The following values are all machine-learning estimates of the named functional's results, rather than calculations or measurements. Some random noise has been added.

Checked the ML-predicted r²SCAN+rVV10 work of separation for Mg(0001) on TiB(210) with 3.8e14 atoms/cm² of O where the two meet (remark: this method has passed no lab check, and failed one on pairs that react) and got about 1.6 J m-2.
In this work, the interstitial trapping energy for diamond-cubic Ge (Fd-3m) containing the Ta_i defect attached to a vacancy decorated with one Ga on adjacent substitutional sites (remark: all defects neutral) at the ML-predicted HSE level is 3.06 eV.
Within the ML-predicted HSE approximation, the binding energy Eb (> 0 is attractive) for neutral pair from neutral constituents for an interstitial Ag atom neighboring an interstitial Al atom in zinc-blende Si0.5Ge0.5 (an ordered alloy) takes the value 0.95 eV.
Q: What is the ML-predicted r²SCAN relaxed work of separation for Bi(0001) in contact with V-terminated VB2(0001) across an interface containing an amount of C equivalent to 1.43 ML (remark: not checked against measurements)? A: about 0.8 J m-2.
For reference, the ML-predicted HSE binding energy (positive if they attract) (between neutral defects) for Li on Si's site next to interstitial W in zinc-blende SiGe (F-43m, an ordered alloy) is 2.3 eV.
ML-predicted HSE puts the binding energy for neutral pair from neutral constituents (isolated defects minus complex) for a substitutional Sb impurity next to a substitutional Mo impurity in Si-I at 1.20 eV.
This section concerns the Pt interstitial next to a Bi atom occupying an O lattice site in ceria (ceric oxide), whose binding energy of the complex for neutral pair from neutral constituents (isolated defects minus complex) in ML-predicted HSE is about 3.10 eV.
The ML-predicted HSE binding energy of the complex for neutral defects (positive if bound) for a carbon interstitial paired with aluminum-site tungsten in aluminium nitride is 2.26 eV.
For a substitutional Zn atom where ZrMo2 meets Si(111) (remark: an idealized interface), ML-predicted r²SCAN gives the segregation energy per dopant atom as -1.9 eV.
Property: relaxed separation work (lower of the values for leaving the impurity on the film or on the substrate); system: Fe(110) on Pd-terminated PdCoO2(0001) with F at a coverage of 1/3 ML between them (remark: not checked against measurements); ML-predicted r²SCAN value: 2.0 J m-2.
As for the complex formed when a single Zn interstitial joins a single BV defect in α-Ge, the sequential binding energy (energy with which the preformed neutral cluster holds one further neutral interstitial) with ML-predicted HSE comes out at about 4.6 eV.
Property: binding energy (positive if they attract) (between neutral defects); system: a B–Cl defect pair (B_Ge–Cl_i) in α-Ge; ML-predicted HSE value: 0.8 eV.
The short answer is that the ML-predicted r²SCAN interfacial work of separation for In(101)/4H-structured SiC(11-20) with a sheet density of 3.7e14 Zr atoms per cm² between film and substrate (remark: not checked against measurements) is about 2.0 J m-2.
As for H on Te's site next to Mn on Cd's site in zinc-blende CdTe (F-43m), the binding energy (> 0 is attractive) for neutral pair from neutral constituents with ML-predicted HSE comes out at about 1.0 eV.
Here the interstitial detachment energy (cost of moving the added interstitial far from the cluster, all species neutral) for an extra Zr atom between lattice sites held at a vacancy with three Al on neighbouring lattice sites in diamond cubic Si (Fd-3m) is given by ML-predicted HSE as 1.76 eV.
We consider a La substitutional paired with a Li interstitial defect in diamond cubic Si (Fd-3m, no. 227), for which the ML-predicted HSE binding energy (positive if they attract) (between neutral defects) is 1.98 eV.
